Approximate values from a learned model for materials that may not exist (not calculations).

amorphous Hf0.8Ti0.2O2 on 4H-SiC / ML-r2SCAN with hybrid band edges (remark: a learned potential made the glass; this method failed a lab check) / ΔEc (Hf₀.₈Ti₀.₂O₂ relative to 4H-SiC): 0.4 eV